| Compound | Symmetry | Method | Remark | Result |
|---|---|---|---|---|
| rhombohedral GeCu5Th2 | R-3m, No. 166 | ML-DFT-r2SCAN | - | shear modulus 39.5 GPa |
| Pd3As | P6322 | ML-DFT-r2SCAN | - | bulk modulus 160 GPa |
| AuSr on amorphous HfO2 with 2 O/nm² between them | - | ML-DFT-r2SCAN | a learned potential made the glass | unrelaxed work of separation 2.51 J/m² |
| monoclinic Si5S6 | C2, No. 5 | ML-DFT-HSE06 | - | estimated band gap 2.27 eV |
| monoclinic cesium copper gold arsenide Cs4CuAuAs2 | C2/m, No. 12 | ML-DFT-HSE06 | - | estimated band gap 1.53 eV |
| triclinic lithium magnesium vanadium nitride Li3Mg2VN4 | P1, No. 1 | ML-DFT-r2SCAN | - | mean electron mass 2.52 electron masses |
| CaAuF6 | R-3 | ML-DFT-r2SCAN | - | mean electron mass 13.2 electron masses |
| GaN channel with a Sc0.8Nb0.2O1.7 dielectric | - | ML-r2SCAN with hybrid band edges | a learned potential made the glass; this method failed a lab check | electron barrier 1.36 eV |